Surrogate-model predictions for possibly hypothetical materials (not first-principles results)

With ML-r2SCAN, we obtain for Nb2NiCS2 (P3m1) a bulk modulus B of 176 GPa.